Machine-learning estimates, not calculations

Within estimated r²SCAN+rVV10, cubic ScB12 (110) grown on hexagonal Ti (10-11) is found to have a separation work of 5.67 J/m². bcc W (110) grown on tetragonal CuGaSe2 (101) was studied in estimated r²SCAN+rVV10 (remark: this method failed a lab check: work of separation), where its separation work equals 2.35 J/m². 413 MAX phase AlTi4N3 (0001) grown on cubic AlP (111)A was studied in estimated r²SCAN+rVV10 (remark: this method failed a lab check: work of separation), where its separation work equals 3.04 J/m². Within estimated r²SCAN+rVV10, tetragonal CoPt (001) grown on cubic CoSi2 (111) is found to have a separation work of 3.97 J/m². Pmmn RuB2(110) on R32 Ni3Se2(10-11) was studied in estimated r²SCAN+rVV10, where its separation work equals 1.88 J/m². Within estimated r²SCAN+rVV10, rhombohedral Ni3S2 (10-11) grown on hexagonal NbAu2 (11-20) is found to have a separation work of 2.4 J/m². hexagonal Be (0001) grown on cubic Mg2Ge (110) was studied in estimated r²SCAN+rVV10 (remark: this method failed a lab check: work of separation), where its separation work equals 1.6 J/m². Within estimated r²SCAN+rVV10, cubic LaSn3 (100) grown on trigonal TiSe2 (0001) is found to have a separation work of 1.21 J/m². Within estimated r²SCAN+rVV10, P-3m1 SiTe2(10-10) on C2/m Zn2V2O7(110) (remark: this method failed a lab check: work of separation) is found to have a separation work of 0.34 J/m². rhombohedral CuRhO2 (10-11) grown on orthorhombic SiSe2 (010) was studied in estimated r²SCAN+rVV10, where its separation work equals 0.43 J/m². Within estimated r²SCAN+rVV10, P63/mmc Co(0001) on P42/mnm CrO2(100) is found to have a separation work of 1.97 J/m². Within estimated r²SCAN+rVV10, cubic TiC (100) grown on ferroelectric orthorhombic HfO2 (100) (remark: this method failed a lab check: work of separation) is found to have a separation work of 1.98 J/m². orthorhombic ZrSi (111) grown on α-Po (100) was studied in estimated r²SCAN+rVV10, where its separation work equals 1.13 J/m². rhombohedral MgPdF6 (0001) grown on tetragonal ZnF2 (101) was studied in estimated r²SCAN+rVV10, where its separation work equals 0.28 J/m². cubic AuZn (110) grown on scheelite CaWO4 (001) was studied in estimated r²SCAN+rVV10 (remark: this method failed a lab check: work of separation), where its separation work equals 0.56 J/m². tetragonal Y2BiO2 (101) grown on hexagonal PbI2 (0001) [4H polytype] was studied in estimated r²SCAN+rVV10 (remark: this method failed a lab check: work of separation), where its separation work equals 0.57 J/m².